These calculated values have been blurred a little, so none is exact

AlAs, v_As-v_Al pair / approximate HSE (remark: v_Al can rearrange into a lower defect) / binding energy (positive if they attract) (v_Al(-1) + v_As(+1) → v_Al–v_As(0)): 2.26 eV
bulk 2H-WS2 (space group P63/mmc, hexagonal), migration of the molybdenum interstitial, charge state +1, unpaired electrons: 5 / approximate HSE (remark: r2SCAN's barrier changed by -0.10 eV from the smaller supercell to the larger, so it may not be converged in the cell's size) / migration barrier (within the (0 0 1) plane): 0.77 eV
m-HfO2, Nb_Hf-Mg_Hf pair / approximate HSE / binding energy (positive if they attract) (Mg_Hf(-2) + Nb_Hf(0) → Mg_Hf–Nb_Hf(-2)): 0.04 eV
α-Al2O3 (space group R-3c), Ga on Al's site next to Si on Al's site / approximate HSE / binding energy (positive if they attract) (Fermi level at mid-gap): 0.16 eV
AlN, H_i-Li_Al pair / approximate HSE / transition level above valence band (-1/-3): 5.03 eV
ZnGaInO4 (space group P2/m, monoclinic), F_i-N_O pair, alloy with ordered site occupancy / approximate HSE (remark: N_O–F_i(+1) can rearrange into a lower defect; the host may rearrange around N_O–F_i(+1); N_O–F_i can rearrange into a lower defect; F_i can rearrange into a lower defect) / binding energy (positive if they attract) (Fermi level at mid-gap): 1.05 eV
2H-WSe2 (space group P63/mmc, hexagonal), Re_W-Cl_Se pair / approximate HSE / transition level above valence band (+2/+1): -0.18 eV
3C-SiC, C_Si-Al_Si pair / approximate HSE (remark: Al_Si(0) may not be converged) / binding energy (positive if they attract) (Al_Si(0) + C_Si(0) + h⁺ → Al_Si–C_Si(+1)): 0.04 eV
ZrHfO4 (space group Pc, monoclinic), H_i-v_O pair, alloy with ordered site occupancy / approximate HSE (remark: the atom fills the vacancy) / transition level above valence band (+1/-1): 4.66 eV
β-Ga2O3, Zn_Ga-N_O pair / approximate HSE / binding energy (positive if they attract) (between neutral defects): 1.05 eV
c-In2O3, Zn_In-Al_In pair / approximate HSE (remark: the host may rearrange around Al_In–Zn_In(+1)) / transition level above valence band (+1/0): 0.46 eV
hexagonal La2O3 (space group P-3m1), F on O's site next to a vacancy of O / approximate HSE / binding energy (positive if they attract) (F_O(+1) + v_O(+1) → F_O–v_O(+2)): -0.21 eV
C (space group Fd-3m), S on C's site next to Si on C's site / approximate HSE / binding energy (positive if they attract) (S_C(0) + Si_C(0) → S_C–Si_C(0)): 0.09 eV
CuAu-type GaInAs2, H_i-Sn_In pair, alloy with ordered site occupancy / approximate HSE / binding energy (positive if they attract) (Fermi level at the valence band's top): -0.31 eV
rutile SnO2 (space group P42/mnm), In on Sn's site next to In on Sn's site / approximate HSE / binding energy (positive if they attract) (Fermi level at mid-gap): -0.19 eV
Au, migration of the Ta_Au–v_Au pair / approximate r²SCAN / migration barrier (in all three dimensions): 1.93 eV
Si, migration of the tungsten interstitial, charge state 0 / approximate HSE (remark: At the highest saddle the closed shell isn't the lowest electronic state; If the spin changes on the way, to 2 unpaired electrons, the barrier in r2SCAN could be as low as 2.33 eV; If the spin changes on the way, to 2 unpaired electrons, the barrier in HSE06 could be as low as 2.27 eV; If the spin changes on the way, to 4 unpaired electrons, the barrier in r2SCAN in the smaller cell could be as low as 2.49 eV) / migration barrier (in all three dimensions): 2.99 eV
GaN, Sc_Ga-O_N pair / approximate HSE / binding energy (positive if they attract) (O_N(+1) + Sc_Ga(0) → O_N–Sc_Ga(+1)): 0.33 eV
orthorhombic Si2N2O (space group Cmc21, orthorhombic), migration of the gold interstitial, charge state +1 / approximate r²SCAN / migration barrier (along [0 0 1]): 0.71 eV
β-Si3N4, v_N-O_N pair / approximate HSE (remark: O_N–v_N(-2) has rearranged away from the named sites) / transition level above valence band (-1/-2): 4.96 eV
wurtzite BeO (space group P63mc), F on O's site next to Li on Be's site / approximate HSE / binding energy (positive if they attract) (Fermi level at mid-gap): 1.36 eV
quartz (SiO2) (space group P3221, trigonal), Li_i-Mg_Si pair / approximate HSE / binding energy (positive if they attract) (Mg_Si(-1) + Li_i(+1) → Mg_Si–Li_i(0)): 1.83 eV
YF3 (space group Pnma), He migration by the interstitial mechanism, orthorhombic, charge 0 / approximate r²SCAN / migration barrier (along [0 1 0]): 0.44 eV
ZnO, Na_Zn-Li_Zn pair / approximate HSE (remark: Li_Zn probably holds its hole too weakly here; a level of Na_Zn may be missing) / binding energy (positive if they attract) (Fermi level at mid-gap): -0.79 eV
cubic Y2O3 (space group Ia-3, cubic), v_Y-Ca_Y pair / approximate HSE (remark: Ca_Y–v_Y(-4) may not be converged) / binding energy (positive if they attract) (Fermi level at the conduction band's bottom): -0.82 eV
Cu2O (space group Pn-3m), Cr migration by the interstitial mechanism, cuprite, charge +1, unpaired electrons: 5 / approximate r²SCAN (remark: The search reached its limit of time before it had tried every likely hop, so a lower path is likelier than usual; In HSE06, in the smaller cell, the end of a hop relaxed to below the form that HSE06's barrier counts from, so that barrier may be too low by about 0.2 eV) / migration barrier (in all three dimensions): 1.46 eV
monoclinic ZrO2 (space group P21/c, monoclinic), H_i-C_O pair / approximate HSE (remark: C_O–H_i(+5) may not be converged; the host may rearrange around C_O(+4)) / binding energy (positive if they attract) (C_O(+4) + H_i(+1) → C_O–H_i(+5)): -0.11 eV
GaP, H_i-v_Ga pair / approximate HSE / transition level above valence band (-1/-2): 0.93 eV
ZnTe, v_Te-N_Te pair / approximate HSE (remark: N_Te–v_Te can rearrange into a lower defect; v_Te can rearrange into a lower defect) / binding energy (positive if they attract) (between neutral defects): 1.22 eV
zircon-type ZrSiO4 (space group I41/amd, tetragonal), migration of the copper interstitial, charge state +2, unpaired electrons: 1 / approximate r²SCAN / migration barrier (along [0 0 1]): 0.43 eV
zinc-blende GaAs (space group F-43m), In on Ga's site next to a vacancy of Ga / approximate HSE (remark: In_Ga–v_Ga can rearrange into a lower defect; v_Ga can rearrange into a lower defect) / binding energy (positive if they attract) (between neutral defects): -0.2 eV
zircon-type HfSiO4 (space group I41/amd, tetragonal), migration of the carbon interstitial, charge state -2 / approximate HSE / migration barrier (along [1 0 0]): 1.64 eV